Estimated by a model fitted to DFT

## wurtzite zinc monoxide [P63mc], (Co_i–V_O) defect complex
ML-predicted DFT-HSE06 results
E_bind for V_O^•• + Co_i^•• -> (V_O–Co_i)^•••• (positive = bound): -1.53 eV

## HfZrO4 [Pc], Ge on Zr's site next to Si on Hf's site, an ordered alloy
estimated DFT-HSE06 results
E_bind for Ge_Zr^× + Si_Hf^• -> (Ge_Zr–Si_Hf)^• (positive = bound): 0.53 eV

## wurtzite GaN [P63mc], Zn on Ga's site next to interstitial Cl
ML-estimated DFT-HSE06 results
remark: shallow levels aren't counted
(+/0) thermodynamic transition level above the valence band edge: 0.02 eV

## cubic gallium monophosphide [F-43m], migration of the W_Ga–V_Ga pair, zinc-blende, q=-2
surrogate DFT-r2SCAN results
migration barrier: 2.33 eV

## cubic carbon [Fd-3m], (K_i–O_C) defect complex
estimated DFT-HSE06 results
remark: shallow levels aren't counted
(2+/+) thermodynamic transition level above the valence band edge: 0.56 eV

## SiC [F-43m], I migration by the interstitial mechanism, 3C, charge -1
ML-predicted DFT-r2SCAN results
migration barrier: 2.12 eV

## low quartz (silicon(IV) oxide), (O_i–Lu_Si) defect complex
ML-predicted DFT-HSE06 results
remark: shallow levels aren't counted
(-/3-) thermodynamic transition level above the valence band edge: 5.11 eV

## CuAu-I ordered InGaAs2 [P-4m2], Al on In's site next to interstitial Ni, an ordered alloy
ML-DFT-HSE06 results
E_bind for neutral defects (positive = bound): 0.11 eV

## Si2N2O [Cmc21], Sb on Si's site next to a vacancy of Si
ML-estimated DFT-HSE06 results
remark: shallow levels aren't counted
(3-/5-) thermodynamic transition level above the valence band edge: 5.88 eV

## cubic elemental silicon [Fd-3m], migration of the Ag_Si–V_Si pair, diamond-cubic, q=0
estimated DFT-HSE06 results
migration barrier: 1.4 eV

## zincblende gallium monoarsenide, (Cl_As–C_Ga) defect complex
ML-DFT-HSE06 results
E_bind for C_Ga′ + Cl_As^× -> (C_Ga–Cl_As)′ (positive = bound): 1.54 eV

## ZrO2 [P21/c], Te migration by the interstitial mechanism, monoclinic, charge +2
ML-predicted DFT-HSE06 results
migration barrier: 2.19 eV